A fitted model's guesses for possibly hypothetical materials (not first-principles results)

## Y(ZrO3)F (space group P21/m)
ML-r²SCAN results
hole mass: 2.64 m_e

## La2CeNiO6 (space group P4/mmm)
ML-r2SCAN+rVV10, without spin-orbit coupling, averaged at 300 K, over all directions results
mean hole mass: 0.99 mₑ

## GaAlSe3 (space group Cm)
ML-r2SCAN+rVV10 results
hole mass: 1.02 m_e

## SrY3Fe2O8 (space group Amm2)
ML-r2SCAN+U results
hole mass: 5.6 m_e

## C28H28I2N2O12 (space group P-1)
ML-r2SCAN+rVV10 results
hole mass: 9.0 m_e

## C8H5Cl2NO2S4 (space group P-1)
ML-r2SCAN+rVV10 results
hole mass: 5.4 m_e

## RbCuSiS3 (space group C2/m)
ML-r2SCAN+rVV10 results
hole mass: 2.18 m_e

## CaBeH4 (space group Cmcm)
ML-r²SCAN results
hole mass: 0.82 m_e

## FrCsRbHgF6 (space group P3m1)
ML-r²SCAN results
hole mass: 9.0 m_e

## AgZnPS4 (space group I-4)
ML-r2SCAN+rVV10 results
hole mass: 1.41 m_e

## C2F9Cl2NNiO4 (space group P21)
ML-r2SCAN+U+rVV10 results
hole mass: 18.9 m_e

## LiZrON (space group Cmcm)
ML-r2SCAN+rVV10 results
hole mass: 0.72 m_e

## SrCaZn2Se4 (space group Imm2)
ML-r2SCAN+rVV10 results
hole mass: 0.73 m_e

## NiIn2GeO6 (space group R3)
ML-r2SCAN+U results
hole mass: 6.0 m_e

## Fe6O7 (space group C2)
ML-r2SCAN+U results
hole mass: 13.6 m_e

## germanium(II) sulfide (space group Imm2)
ML-r2SCAN+rVV10 results
hole mass: 0.53 m_e